Estimates from a network trained on simulations for known or invented materials (not first-principles results)

[ML-r²SCAN] Ca6Mg4In3Cu2 (R-3m) (remark: probably metallic, and in good metals electrons carry most of the heat): minimum lattice contribution to the thermal conductivity = 0.582 W m⁻¹ K⁻¹
[ML-r2SCAN+rVV10] AlF4 (C2/m): minimum lattice contribution to the thermal conductivity = 1.00 W m⁻¹ K⁻¹
[ML-r²SCAN] Na2BTeO4F3 (P-1): minimum lattice contribution to the thermal conductivity = 0.91 W m⁻¹ K⁻¹
[ML-r²SCAN] orthorhombic intermetallic Hf3Zr6Sn (Cmc21, orthorhombic) (remark: probably metallic, and in good metals electrons carry most of the heat): minimum lattice contribution to the thermal conductivity = 0.608 W m⁻¹ K⁻¹
[ML-r²SCAN] Y6HfAu5 (Cmmm) (remark: probably metallic, and in good metals electrons carry most of the heat): minimum lattice contribution to the thermal conductivity = 0.484 W m⁻¹ K⁻¹
[ML-r²SCAN] Ti5Os2O2 (I4/mmm) (remark: probably metallic, and in good metals electrons carry most of the heat): minimum lattice contribution to the thermal conductivity = 1.35 W m⁻¹ K⁻¹
[ML-r²SCAN] orthorhombic intermetallic Sc6NiPt5 (Cmmm, orthorhombic) (remark: probably metallic, and in good metals electrons carry most of the heat): minimum lattice contribution to the thermal conductivity = 0.704 W m⁻¹ K⁻¹
[ML-r²SCAN] orthorhombic intermetallic MgPd4Au (Cmmm, orthorhombic) (remark: probably metallic, and in good metals electrons carry most of the heat): minimum lattice contribution to the thermal conductivity = 0.761 W m⁻¹ K⁻¹